Surrogate-model predictions

Within ML-estimated hybrid DFT (HSE06), Cl on C's site next to Co on Si's site in 4H-SiC (P63mc) is found to have a binding energy (neutral defects, positive means attraction) of 4.82 eV.
Within ML-predicted hybrid DFT (HSE06), an oxygen atom occupying a nitrogen lattice site neighboring an oxygen atom occupying a nitrogen lattice site in aluminium nitride (AlN) is found to have a binding energy (neutral defects, positive means attraction) of 1.51 eV.
Within estimated hybrid DFT (HSE06), As on Si's site next to interstitial N in alpha-quartz SiO2 (P3221) is found to have a binding energy (($\mathrm{As_{Si}}$-$\mathrm{N_{i}}$)$^{•}$ formed from $\mathrm{As_{Si}}^{•}$ + $\mathrm{N_{i}}^{×}$, positive means attraction) of 0.38 eV.
P on N's site next to interstitial vanadium (V, which isn't a vacancy) in wurtzite GaN (P63mc) was studied in surrogate hybrid DFT (HSE06), where its binding energy (neutral defects, positive means attraction) equals 0.41 eV.
Within surrogate hybrid DFT (HSE06), Ag on Si's site next to B on Si's site in diamond cubic Si (Fd-3m) is found to have a binding energy (E$_{F}$ at midgap, positive means attraction) of 0.27 eV.
Within ML-hybrid DFT (HSE06), a beryllium atom occupying a zirconium lattice site neighboring an oxygen-site vacancy in monoclinic zirconium(IV) oxide (P2$_{1}$/c, #14) is found to have a binding energy (($\mathrm{Be_{Zr}}$-$\mathrm{V_{O}}$)′′ formed from $\mathrm{Be_{Zr}}$′′ + $\mathrm{V_{O}}^{×}$, positive means attraction) of 0.25 eV.
A magnesium atom occupying an indium lattice site neighboring a strontium atom occupying an indium lattice site in indium monophosphide (InP) was studied in estimated hybrid DFT (HSE06), where its binding energy (($\mathrm{Mg_{In}}$-$\mathrm{Sr_{In}}$)′′ formed from $\mathrm{Mg_{In}}$′ + $\mathrm{Sr_{In}}$′, positive means attraction) equals -0.25 eV.
A carbon atom occupying an oxygen lattice site neighboring a selenium atom occupying an oxygen lattice site in hexagonal lanthanum sesquioxide was studied in ML-estimated hybrid DFT (HSE06), where its binding energy (neutral defects, positive means attraction) equals 1.23 eV.
Within estimated hybrid DFT (HSE06), an oxygen-on-hafnium antisite defect neighboring a silicon atom occupying a zirconium lattice site in hafnium zirconate (HfZrO$_{4}$) (Pc, #7) (an ordered alloy) is found to have a binding energy (($\mathrm{O_{Hf}}$-$\mathrm{Si_{Zr}}$)′ formed from $\mathrm{O_{Hf}}$′ + $\mathrm{Si_{Zr}}^{×}$, positive means attraction) of 0.83 eV.
A molybdenum atom occupying a hafnium lattice site neighboring a manganese interstitial defect in ferroelectric orthorhombic hafnium(IV) oxide was studied in ML-hybrid DFT (HSE06), where its binding energy (($\mathrm{Mo_{Hf}}$-$\mathrm{Mn_{i}}$)$^{•••••••}$ formed from $\mathrm{Mo_{Hf}}^{••}$ + $\mathrm{Mn_{i}}^{•••••}$, positive means attraction) equals -1.53 eV.
A fluorine atom occupying an oxygen lattice site neighboring a phosphorus atom occupying a tin lattice site in α-tin(II) oxide (P4/nmm, #129) was studied in surrogate hybrid DFT (HSE06), where its binding energy (neutral defects, positive means attraction) equals 0.74 eV.
Br on C's site next to Se on C's site in C (Fd-3m) was studied in ML-predicted hybrid DFT (HSE06), where its binding energy (neutral defects, positive means attraction) equals 3.01 eV.
A carbon atom occupying an oxygen lattice site neighboring a scandium atom occupying a silicon lattice site in zircon-type ZrSiO$_{4}$ was studied in estimated hybrid DFT (HSE06), where its binding energy (($\mathrm{C_{O}}$-$\mathrm{Sc_{Si}}$)′ formed from $\mathrm{C_{O}}^{×}$ + $\mathrm{Sc_{Si}}$′, positive means attraction) equals 0.11 eV.
Within ML-estimated hybrid DFT (HSE06), As on Si's site next to Pt on Si's site in zinc-blende SiGe (F-43m) (an ordered alloy) is found to have a binding energy (($\mathrm{As_{Si}}$-$\mathrm{Pt_{Si}}$)$^{•}$ formed from $\mathrm{As_{Si}}^{•}$ + $\mathrm{Pt_{Si}}^{×}$, positive means attraction) of 0.11 eV.
A carbon atom occupying a tellurium lattice site neighboring a gallium atom occupying a zinc lattice site in zinc telluride (ZnTe) was studied in ML-predicted hybrid DFT (HSE06), where its binding energy (E$_{F}$ at the CBM, positive means attraction) equals 0.61 eV.
Al on Ge's site next to Se on Ge's site in diamond-cubic Ge (Fd-3m) was studied in ML-estimated hybrid DFT (HSE06), where its binding energy (neutral defects, positive means attraction) equals 1.74 eV.